Properties predicted by machine learning

When Ag3 Cd1 F6 (P2_1/c) is calculated with ML-r2SCAN, the Debye temperature is 189 K.
We ran ML-r2SCAN on Bi1 Ca1 O6 Re1 (P2_1) and found that its Debye temperature is 266 K.
We ran ML-r2SCAN on Hg1 Mg2 S3 (Cmc2_1) and found that its Debye temperature is 251 K.
We ran ML-r2SCAN on SrMg3Ga (P21/m) and found that its Debye temperature is 311 K.
We ran ML-r2SCAN+U on Ba2 Ce1 O6 Ta1 (C2/m) and found that its Debye temperature is 341 K.
We ran ML-r2SCAN+U on Cr1 F1 O4 Te1 (P-1) and found that its Debye temperature is 434 K.
We ran ML-r2SCAN+rVV10 on As6 Ge1 Si2 Sr3 (P4/mmm) and found that its Debye temperature is 252 K.
When Bi1 La2 Sb4 (P-4m2) is calculated with ML-r2SCAN+rVV10, the Debye temperature is 193 K.
When Li5NI2 (R-3m) is calculated with ML-r2SCAN, the Debye temperature is 301 K.
When V5Cr4Ga (P4/mmm) is calculated with ML-r2SCAN, the Debye temperature is 429 K.
We ran ML-r2SCAN on In1 Ru2 Sc1 (P4/mmm) and found that its Debye temperature is 374 K.
We ran ML-r2SCAN on Hf2 Pt4 Zn3 (C2/m) and found that its Debye temperature is 264 K.
When Ga2 Ir1 Mg8 (Immm) is calculated with ML-r2SCAN, the Debye temperature is 340 K.
We ran ML-r2SCAN on Pd4 Zn5 (I4/mmm) and found that its Debye temperature is 297 K.
We ran ML-r2SCAN+rVV10 on H32 O22 Sc2 Zr12 (P-1) and found that its Debye temperature is 492 K.
When Al3 Ge3 Th1 (R-3) is calculated with ML-r2SCAN, the Debye temperature is 315 K.
We ran ML-r2SCAN on Al3 Ca2 Mg1 P2 Pt1 (Amm2) and found that its Debye temperature is 452 K.
We ran ML-r2SCAN on Pt5 Rh1 Y8 (I-4) and found that its Debye temperature is 169 K.
When V4Ge2CZn (P-3m1) is calculated with ML-r2SCAN, the Debye temperature is 492 K.
When Bi2 O6 Sc1 Y1 (P2_1/c) is calculated with ML-r2SCAN, the Debye temperature is 392 K.
We ran ML-r2SCAN+rVV10 on Fe3Se2S4N6O6 (P63) and found that its Debye temperature is 283 K.
When O12 V1 W4 (Im-3m) is calculated with ML-r2SCAN+U, the Debye temperature is 599 K.
When As1 Cs1 Mg1 S3 (P2_1/c) is calculated with ML-r2SCAN+rVV10, the Debye temperature is 191 K.
We ran ML-r2SCAN+rVV10 on Mn3TeSe8 (R-3m) and found that its Debye temperature is 201 K.